All values below are estimates from a machine-learned model of what the named method would give, not calculations or measurements. Some random noise has been added.

The estimated HSE06 prediction for the neutral-pair binding energy (positive when the pair is more stable than its separate neutral parts) of vanadium substituting for W adjacent to a single W adatom in monolayer WS2 is 2.00 eV.
Q: What is the estimated r2SCAN work of separation for an interface holding 7.0 atoms of N per square nanometre between Sn(100) and rock salt-type LiF(001) (remark: not checked against measurements)? A: 0.3 J/m².
Evaluating the separation energy per unit area (after relaxation, impurity kept on the side that minimizes the energy) for RuAl(110) deposited over C at 0.81 monolayer coverage on TaB(111) (CrB structure) (remark: this method has passed no lab check, and failed one on pairs that react) with estimated r2SCAN+rVV10 gives 3.2 J/m².
Estimated r2SCAN | the K(110)/MoC(10-11) (tungsten carbide structure) stack with a sheet density of 7.5e14 Cl atoms per cm² between the layers (remark: not checked against measurements) | relaxed interfacial work of separation | 0.2 J/m2
Question: For a vacancy with one C on neighbouring lattice sites in Ge (Fd-3m) with interstitial Zr attached, what is the trap binding energy (last interstitial only, all species neutral, positive if trapped) in estimated HSE06? Answer: 4.5 eV.
We consider the interface between Al(111) and LiF(001) (rock salt structure) containing O at a coverage of 1/3 ML (remark: this method failed a lab check: a work of adhesion's change between two substrates), for which the estimated r2SCAN+rVV10 film-substrate work of separation (including relaxation, with the impurity remaining on the surface where it is more stable) is 0.1 J/m².
Q: What is the estimated r2SCAN segregation energy (minimum dopant energy over interface sites minus its energy within the semiconductor) for one Sn atom in place of a host Si atom at the interface of Si3Ge(001) with an overlayer of amorphous HfO2 (remark: an idealized interface; a learned potential made the glass)? A: 0.2 eV.
Modelling TiN(001) on Al-ended 211 MAX-type V2AlC(0001) with an amount of N equivalent to 0.55 ML where the two meet (remark: this method has passed no lab check, and failed one on pairs that react) with estimated r2SCAN+rVV10, one finds that the interfacial work of separation (both surfaces relaxed, impurity retained by the one that binds it more strongly) is about 2.19 J/m².
In estimated HSE06, the interstitial trapping energy associated with an extra Cu atom between lattice sites attached to a cluster of four C substituted next to a vacancy in silicon (remark: all defects neutral) is about 3.0 eV.
Here the defect binding energy (pair and separate parts all uncharged, positive means bound) for bulk 2H-WSe2 containing a single Ru interstitial and the P-on-W substitution as nearest neighbours is given by estimated HSE06 as 3.5 eV.
